Compound  Space group  System  Method  Remark  Result
Mg10Te2Mo3Se9S2  P-1  -  ML-r²SCAN+rVV10  -  effective mass of holes 1.83 m_0
Pd7In2Ga2  P-1  -  ML-r²SCAN  -  room-temperature resistivity 13.9 micro-ohm cm
Pb3Ta on amorphous HfO2  -  -  ML-r²SCAN  a learned potential made the glass  W_sep (unrelaxed) 0.33 J m⁻²
ZnO(10-10)–TaNi2 interface  -  -  ML-r²SCAN with HSE06 band edges  this method failed a lab check  Schottky barrier height for electrons -0.16 eV
In3Si6P11  P4bm  -  ML-r²SCAN  -  static dielectric constant ε_0 12.3
Sc6Pa2C  Fm-3m  (331) surface  ML-r²SCAN+rVV10  -  E_surf 1.56 J m⁻²
Sr3Pd2Zn  Pnma  -  ML-r²SCAN  -  room-temperature resistivity 42.3 micro-ohm cm
DyZr2Ga4  I4/mmm  (112) surface  ML-r²SCAN  -  E_surf 1.45 J m⁻²
Hf3V on amorphous HfSiO4  -  -  ML-r²SCAN  a learned potential made the glass  W_sep (unrelaxed) 3.19 J m⁻²
junction between In0.25Ga0.75Sb and InSb, strained to In0.0625Al0.9375Sb (001)  -  -  ML-HSE06+SOC  this method failed a lab check  CBO (InSb − In0.25Ga0.75Sb) 0.02 eV
Al2SnSbIr2  P42/mmc  neutral Ir vacancy, Ir-rich  ML-r²SCAN  -  E_form 2.05 eV
Na5AuSb2  R-3m  -  ML-HSE06  -  predicted band-gap energy 0.89 eV